{"compound": "corundum-structured Al2O3 (0001)/Pt3Sn (111) interface", "method": "ML-r²SCAN+rVV10 with HSE06 band edges", "n-type SBH [eV]": 5.59}
{"compound": "AuSn4 (001) on top of InSb (100), coincidence cell 2", "method": "ML-r²SCAN+rVV10", "remark": "this method failed a lab check", "work of separation (WoS) [J/m²]": 0.95}
{"compound": "Cu2NiO3", "space_group": "Cmmm", "method": "ML-r²SCAN+U+rVV10", "predicted Eg [eV]": 1.07}
{"compound": "monolayer α-In2Se3 (octahedral In down) on Ni(111)", "method": "ML-r²SCAN+rVV10 with HSE06 band edges", "remark": "this method failed a lab check", "n-type SBH [eV]": -0.32}
{"compound": "film of AlP (111)B on TlInS2 (0001)", "method": "ML-r²SCAN+rVV10 with HSE06 band edges", "valence band offset Ev(AlP) − Ev(TlInS2) [eV]": -0.33}
{"compound": "BaLa8CoSi6O26", "space_group": "P3", "method": "ML-r²SCAN+U", "effective mass (holes) [m_0]": 18.9}
{"compound": "tungsten (W)", "space_group": "Im-3m", "system": "dilute Si impurity", "method": "ML-DFT-r2SCAN", "enthalpy of solution from the pure element [eV]": 0.53}
{"compound": "potassium copper titanium telluride K2Cu2TiTe4", "space_group": "I-4", "method": "ML-DFT-r2SCAN", "effective mass of electrons [m_0]": 1.63}
{"compound": "amorphous SiO2/HfO2 with an oxide layer of 75% Nd and 25% Ti", "method": "ML-DFT-r2SCAN", "remark": "a learned potential made the glass; this method failed a lab check; the HfO2 is largely crystalline", "gate threshold voltage shift [V]": -0.431}
{"compound": "thallium bismuth indium sulfide Tl2BiInS4", "space_group": "R-3m", "system": "(01-15) surface plane, from the bulk band edges", "method": "ML-DFT-HSE06", "IP [eV]": 4.90}
{"compound": "CsRbTlAlS4", "space_group": "C2", "method": "ML-DFT-HSE06", "predicted Eg [eV]": 2.97}
{"compound": "Nb2CrAlC3", "space_group": "Cm", "method": "ML-DFT-r2SCAN", "shear elastic modulus [GPa]": 125}
{"compound": "tricadmium silicate (Cd3SiO5)", "space_group": "P4/nmm", "system": "H_i defect, in the growth environment that most promotes this defect", "method": "ML-r²SCAN with HSE06 band edges", "remark": "further charges may be stable", "defect formation energy with EF halfway between the VBM and CBM [eV]": -0.49}
{"compound": "amorphous Ta72Mg19Al9 oxide", "method": "ML-DFT-r2SCAN", "remark": "a learned potential made the glass", "dielectric constant κ (static)": 16.2}
{"compound": "monolayer GeS on Al(110)", "method": "ML-r²SCAN+rVV10", "ideal work of separation (unrelaxed) [J/m²]": 1.12}
{"compound": "bilayer AgGaP2Se6", "method": "ML-r²SCAN+rVV10", "remark": "this method failed a lab check", "reversible work of separation per unit interface area [J/m²]": 0.266}
{"compound": "Mg2SbI", "space_group": "Cmcm", "method": "ML-DFT-r2SCAN", "Tr(κL)/3 of the isotopically pure material at 300 K (BTE, r2SCAN functional) [W m⁻¹ K⁻¹]": 1.09}
{"compound": "YF3 (111)/Cu (001) interface", "method": "ML-r²SCAN+rVV10 with HSE06 band edges", "n-type SBH [eV]": 4.02}
{"compound": "MgSe (100) on top of Mg2Sn (110), coincidence cell 3", "method": "ML-r²SCAN+rVV10", "remark": "this method failed a lab check", "work of separation (WoS) [J/m²]": 0.51}
{"compound": "a-(La2O3)0.471(Al2O3)0.182(HfO2)0.347", "method": "ML-DFT-r2SCAN", "remark": "a learned potential made the glass", "dielectric constant κ (static)": 21.0}
{"compound": "GeF4·3H2O", "space_group": "P2_1/c", "method": "ML-r²SCAN+rVV10", "effective mass of electrons [m_0]": 0.63}
{"compound": "amorphous InTaO4 on top of Si", "method": "ML-r²SCAN with hybrid band edges", "remark": "a learned potential made the glass; this method failed a lab check", "electron injection barrier [eV]": 0.10}
{"compound": "intermetallic Ca3Sn8Cu3", "space_group": "Immm", "method": "ML-DFT-r2SCAN", "plasma energy [eV]": 4.19}
{"compound": "ordered ScZnCuSe1.5S1.5", "space_group": "Cm", "method": "ML-DFT-r2SCAN", "effective mass of electrons [m_0]": 1.03}
{"compound": "In0.4375Al0.5625As0.375P0.625–In0.25Al0.5625Ga0.1875As heterointerface on a (001) Ge substrate", "method": "ML-HSE06 + SOC", "remark": "this method failed a lab check", "valence band offset Ev(In0.4375Al0.5625As0.375P0.625) − Ev(In0.25Al0.5625Ga0.1875As) [eV]": -0.32}
{"compound": "Ca2In/InGaAs2 (001)", "method": "ML-DFT-r2SCAN", "interfacial energy per unit area (γ_int) [J/m²]": -1.26}
{"compound": "amorphous SiO2/HfO2 with an oxide layer of 50% C and 50% V, at 10.9×10¹⁴ cations/cm²", "method": "ML-DFT-r2SCAN", "remark": "a learned potential made the glass; this method failed a lab check; the HfO2 is largely crystalline", "gate threshold voltage shift [V]": -0.357}
{"compound": "zirconium tungsten oxide ZrW8O26", "space_group": "Pmma", "method": "ML-DFT-r2SCAN", "static εr": 73}
{"compound": "Ba2LuZrHO5", "space_group": "Pmc2_1", "method": "ML-DFT-r2SCAN", "static εr": 25.8}
{"compound": "Cc Cu2SiSe3(010) on F-43m InP(110)", "method": "ML-r²SCAN+rVV10 with HSE06 band edges", "valence band offset Ev(Cu2SiSe3) − Ev(InP) [eV]": 0.49}
{"compound": "DyAsO3", "space_group": "Pnma", "system": "(100) surface", "method": "an ML model of the study of adsorption in HSE06+D4 (starting from r²SCAN's structures)", "adsorption energy of hydrogen from HSE06 with the D4 dispersion correction [eV]": 1.24}
{"compound": "titanium tin selenide TiSnSe3", "space_group": "P2_1/m", "method": "ML-r²SCAN+rVV10", "shear elastic modulus [GPa]": 18.1}